Rough figures, taken from calculations and perturbed at random.

Q: What is the approximate HSE binding energy (positive if they attract) (Fermi level at mid-gap) for silicon on a lattice site neighboring antimony on a lattice site in Ge? A: about 0.32 eV.
The approximate r²SCAN functional places the binding energy (positive if they attract) (C_Si(0) + Mg_Si(0) → C_Si–Mg_Si(0)) for magnesium substituting for silicon neighboring carbon on the silicon site in 4H-SiC (P6_3mc) at about 0.4 eV.
Estimated binding energy (positive if they attract) (Ge_Si(0) + Li_i(-1) → Ge_Si–Li_i(-1)) for Ge on Si's site next to interstitial Li in alpha-quartz SiO2 (P3221) (remark: the host may rearrange around Li_i(-1)) (approximate PBE0): about 2.58 eV.
The table lists the approximate HSE binding energy (positive if they attract) (Ga_Si(-1) + S_Si(+1) → Ga_Si–S_Si(0)) for sulfur on a lattice site neighboring gallium on a lattice site in Si as 1.21 eV.
Entry for Cl on S's site next to Cl on S's site in 2H-WS2 (P63/mmc): approximate HSE binding energy (positive if they attract) (Cl_S(0) + Cl_S(0) + e⁻ → Cl_S–Cl_S(-1)) = 0.72 eV.
The binding energy (positive if they attract) (P_N(0) + v_Ga(-1) → P_N–v_Ga(-1)) that approximate r²SCAN assigns to a gallium vacancy neighboring phosphorus substituting for nitrogen in GaN (remark: P_N–v_Ga can rearrange into a lower defect) is 2.7 eV.
In the approximate HSE description of titanium substituting for aluminum neighboring scandium substituting for aluminum in AlN, the binding energy (positive if they attract) (Sc_Al(0) + Ti_Al(-1) → Sc_Al–Ti_Al(-1)) is about 0.37 eV.
Method: approximate r²SCAN; property: binding energy (positive if they attract) (Mg_Hf(-2) + v_O(+1) → Mg_Hf–v_O(-1)); structure: Mg on Hf's site next to a vacancy of O in monoclinic HfO2 (P21/c); value: about 0.50 eV.
The predicted binding energy (positive if they attract) (S_N(+1) + S_N(+1) → S_N–S_N(+2)) for S on N's site next to S on N's site in wurtzite AlN (P63mc), using approximate PBE0, is -0.55 eV.
Note on titanium substituting for silicon neighboring oxygen substituting for carbon in 4H-SiC: binding energy (positive if they attract) (Fermi level at the valence band's top) with approximate HSE is about 1.17 eV.
With the approximate r²SCAN functional, the binding energy (positive if they attract) (v_W(-2) + H_i(0) → v_W–H_i(-2)) for a hydrogen interstitial defect neighboring a tungsten vacancy in 2H-WSe2 (P6_3/mmc) works out to 1.7 eV.
Q: What is the approximate HSE binding energy (positive if they attract) (Fermi level at mid-gap) for F on O's site next to La on Hf's site in HfZrO4 (Pc, an ordered alloy)? A: about 0.53 eV.
For Sb on Ge's site next to Si on Ge's site in diamond-cubic Ge (Fd-3m), approximate HSE gives the binding energy (positive if they attract) (Fermi level at the conduction band's bottom) as -0.3 eV.
Approximate PBE0 binding energy (positive if they attract) (Mg_Hf(-2) + Sr_Hf(-2) → Mg_Hf–Sr_Hf(-4)) for strontium substituting for hafnium neighboring magnesium substituting for hafnium in o-HfO2 (Pca2_1): about -0.64 eV.
